orthorhombic TlH2SI [Pmma, no. 51] by ML-r2SCAN+rVV10 -> hole mass 0.8 m_e